- Al3CrRh2 (P21212, orthorhombic): ML-r2SCAN resistivity ρ at 300 K 45.3 μΩ-cm
- Zr14AlSn6N4 (Cmcm, orthorhombic): ML-r2SCAN resistivity ρ at 300 K 76 μΩ-cm
- Ta2Be (I4/mcm, tetragonal): ML-PBEsol+SOC resistivity ρ at 300 K 30.3 μΩ-cm
- YZnAs (P63/mmc): ML-r2SCAN resistivity ρ at 300 K 39.2 μΩ-cm
- Li4Pt3Si (R32): ML-r2SCAN resistivity ρ at 300 K 20.0 μΩ-cm
- HfAuIn (P63mc, hexagonal): ML-PBEsol+SOC resistivity ρ at 300 K 56 μΩ-cm
- ScFeAl5 (P4/mmm): ML-r2SCAN resistivity ρ at 300 K 23.0 μΩ-cm
- ScAu2 (I4/mmm, tetragonal): ML-r2SCAN resistivity ρ at 300 K 9.6 μΩ-cm
- YTi3 (P63/mmc): ML-r2SCAN resistivity ρ at 300 K 89 μΩ-cm
- YFeSi2 (Cmcm, orthorhombic): ML-PBEsol resistivity ρ at 300 K 43.8 μΩ-cm
- Mn2Co2Sn (P4/mbm): ML-PBEsol+SOC resistivity ρ at 300 K 50 μΩ-cm
- Ta4Mo2Fe7 (R-3m, rhombohedral): ML-r2SCAN resistivity ρ at 300 K 88 μΩ-cm
- Nb2Ni6Ge3N (C2/m, monoclinic): ML-PBEsol resistivity ρ at 300 K 70 μΩ-cm
- DyZr3N2 (P63/mmc, hexagonal): ML-PBEsol resistivity ρ at 300 K 79 μΩ-cm
- Ni5Sb2 (Cmcm): ML-PBEsol+SOC resistivity ρ at 300 K 24.6 μΩ-cm
- MnFeRuGa (F-43m, cubic): ML-r2SCAN resistivity ρ at 300 K 52 μΩ-cm
- Sr3Ca6YZn14 (P6/mmm, hexagonal): ML-r2SCAN resistivity ρ at 300 K 43.7 μΩ-cm
- HfCuSi (Pnma, orthorhombic): ML-PBEsol resistivity ρ at 300 K 28.3 μΩ-cm
- BaSrGe4Rh4 (P1, triclinic): ML-PBEsol+SOC resistivity ρ at 300 K 41.6 μΩ-cm
- Ti4GeB4N (P63/mmc, hexagonal): ML-PBEsol resistivity ρ at 300 K 36.7 μΩ-cm
- LaPtIn (P2/m, monoclinic): ML-PBEsol+SOC resistivity ρ at 300 K 59 μΩ-cm
- Ta3Ir2PtW6 (P4/nmm): ML-PBEsol resistivity ρ at 300 K 23.8 μΩ-cm
- DyNiGa2 (Cmcm): ML-r2SCAN resistivity ρ at 300 K 22.6 μΩ-cm
- Hf4Zn3Si9Ni4Rh4 (I4/mmm, tetragonal): ML-r2SCAN resistivity ρ at 300 K 42.9 μΩ-cm
- SrAu2Zn9 (I41/amd, tetragonal): ML-r2SCAN resistivity ρ at 300 K 28.7 μΩ-cm
- La3Ir2Ge4 (C2/m, monoclinic): ML-r2SCAN resistivity ρ at 300 K 82 μΩ-cm
- CoAu3 (Pm-3m, cubic): ML-PBEsol resistivity ρ at 300 K 12.7 μΩ-cm
- CrFe2 (Cmcm, orthorhombic): ML-r2SCAN resistivity ρ at 300 K 23.8 μΩ-cm
- ScP (I4mm, tetragonal): ML-r2SCAN resistivity ρ at 300 K 20.7 μΩ-cm
- La9Cu3Pd2Pt4Au9 (P4mm, tetragonal): ML-PBEsol resistivity ρ at 300 K 23.9 μΩ-cm
- K2Si2Ge (Immm, orthorhombic): ML-r2SCAN resistivity ρ at 300 K 38.0 μΩ-cm
- Ca30As6P9O5 (Cmc21, orthorhombic): ML-r2SCAN resistivity ρ at 300 K 102 μΩ-cm